Crystal, Space group, Functional, Averaged LO-phonon energy E_LO [meV]
KLi3Si4O10, C2/m, ML-r2SCAN+rVV10 and r2SCAN, 64.4